InAl4Ni5 (P4/mmm) | ML-DFT-r2SCAN | cohesive energy per atom: 4.5 eV/atom
IrFeTc2 (F-43m) | ML-DFT-r2SCAN | cohesive energy per atom: 6.1 eV/atom
RhCuMn2Te2 (P-4m2) | ML-DFT-r2SCAN | cohesive energy per atom: 3.8 eV/atom
ZrSc3Te4 (P4/mmm) | ML-DFT-r2SCAN | cohesive energy per atom: 4.5 eV/atom
CaTlRb3Cl6 (R-3c) | ML-DFT-r2SCAN | cohesive energy per atom: 3.5 eV/atom
GaRbCs2F6 (Fm-3m) | ML-DFT-r2SCAN | cohesive energy per atom: 4.1 eV/atom
Ag2Cd (P63/mmc) | ML-r2SCAN+rVV10 | cohesive energy per atom: 2.5 eV/atom
Sn4InSc8 (Pm-3m) | ML-DFT-r2SCAN | cohesive energy per atom: 4.3 eV/atom
InGeF4 (C2/m) | ML-r2SCAN+rVV10 | cohesive energy per atom: 4.0 eV/atom
Al15Cu3SeS23 (P1) | ML-r2SCAN+rVV10 | cohesive energy per atom: 4.5 eV/atom
NbSCl (C2/m) | ML-r2SCAN+rVV10 | cohesive energy per atom: 5.2 eV/atom
LiNb3Pd4 (Im-3m) | ML-DFT-r2SCAN | cohesive energy per atom: 4.9 eV/atom
MgRbAs (F-43m) | ML-DFT-r2SCAN | cohesive energy per atom: 2.5 eV/atom
InTi2Nb3 (Fd-3m) | ML-DFT-r2SCAN | cohesive energy per atom: 5.2 eV/atom
CaAcBTe3MoO4 (Pnma) | ML-DFT-r2SCAN | cohesive energy per atom: 5.4 eV/atom
Mg3Nb2Fe4SnIr2 (Cm) | ML-DFT-r2SCAN | cohesive energy per atom: 4.7 eV/atom
SnAsPO7 (P-1) | ML-DFT-r2SCAN | cohesive energy per atom: 4.8 eV/atom
InNiBaGe2 (P-4) | ML-DFT-r2SCAN | cohesive energy per atom: 3.8 eV/atom
PaNaO3 (Pnma) | ML-DFT-r2SCAN | cohesive energy per atom: 6.5 eV/atom
Ce3PtIn11 (P4/mmm) | ML-DFT-r2SCAN | cohesive energy per atom: 3.5 eV/atom
AlZrCu2 (P63/mmc) | ML-DFT-r2SCAN | cohesive energy per atom: 4.7 eV/atom
Np3K5O12 (P-62m) | ML-DFT-r2SCAN | cohesive energy per atom: 5.3 eV/atom
Sn3Cu3InTe7H2 (P-62m) | ML-DFT-r2SCAN | cohesive energy per atom: 2.9 eV/atom
Zr2As2Se (Immm) | ML-DFT-r2SCAN | cohesive energy per atom: 5.3 eV/atom
Fe6Ga12CdK4P4 (Cm) | ML-DFT-r2SCAN | cohesive energy per atom: 3.2 eV/atom
BaZn6O17V4 (R-3m) | ML-DFT-r2SCAN | cohesive energy per atom: 5.0 eV/atom
La2CuGe3 (P-6m2) | ML-r2SCAN+rVV10 | cohesive energy per atom: 4.9 eV/atom
RhAgS2 (P3m1) | ML-r2SCAN+rVV10 | cohesive energy per atom: 4.2 eV/atom
Ni4Mg7BaO16 (C222) | ML-DFT-r2SCAN | cohesive energy per atom: 4.9 eV/atom
BaBiSe2O6Cl (P-3m1) | ML-DFT-r2SCAN | cohesive energy per atom: 4.0 eV/atom
Pr3N4 (P4/mnc) | ML-DFT-r2SCAN | cohesive energy per atom: 5.7 eV/atom
AuCuO2 (C2/m) | ML-DFT-r2SCAN | cohesive energy per atom: 3.7 eV/atom